# Machine-learning estimates (not first-principles results)

Crystal  Symmetry  System  Theory  Ionization energy [eV]
NaCuZn14S16  P-4m2  (112) surface  ML-r²SCAN  5.68
LiBiS2 (100)  P4_12_12  -  ML-r2SCAN+rVV10  5.29
HfTaN3 (100)  Pnma  -  ML-r²SCAN  5.81
Be4Cu4Si7Sn4P16 (102)  I-42m  -  ML-r²SCAN  5.01
Ag2CdSiO4  C2/m  (111) surface  ML-r²SCAN  5.52
CsKZrSnTe4 (010)  P-1  -  ML-r²SCAN  3.79
CsLi2(SH)3 (201)  P2_1/m  -  ML-r²SCAN  4.94
NaCaCoF6 (10-11)  P321  -  ML-r2SCAN+U  7.61
BaLaCuS3 (201)  Pnma  -  ML-r2SCAN+rVV10  4.18
Sc2MgIrO6 (11-2)  P2_1/c  -  ML-r2SCAN+U  5.38
KRbLaNbO5 (100)  P4/nmm  -  ML-r²SCAN  3.90
Ca4HgSe5  R3m  (01-18) surface  ML-r²SCAN  5.23